# A fitted model's guesses for possibly hypothetical materials

We ran ML-HSE06 with spin–orbit coupling on a Zn<sub>0.3125</sub>Cd<sub>0.6875</sub>Se/Al<sub>0.375</sub>Ga<sub>0.625</sub>As<sub>0.875</sub>Sb<sub>0.125</sub> heterostructure on In<sub>0.1875</sub>Al<sub>0.8125</sub>P(001) (remark: this method failed a lab check) and found that its E<sub>c</sub>(Al<sub>0.375</sub>Ga<sub>0.625</sub>As<sub>0.875</sub>Sb<sub>0.125</sub>) - E<sub>c</sub>(Zn<sub>0.3125</sub>Cd<sub>0.6875</sub>Se) is 0.8 eV. When PaSe<sub>2</sub>O<sub>6</sub>F [C2/c] is calculated with ML-DFT (r2SCAN), the average electron effective mass is 23 m_0. When Fe<sub>65</sub>Zn<sub>19</sub>Pd<sub>4</sub>Si<sub>12</sub> metallic glass (at.%) is calculated with ML-DFT (r2SCAN) (remark: a learned potential made the glass; the modulus is about 15% above a fully relaxed glass's), the elastic modulus (E) is 128 GPa. We ran ML-hybrid DFT (HSE06) on AgInSiSe<sub>4</sub> [I-4] and found that its total (electronic + ionic) dielectric constant is 9.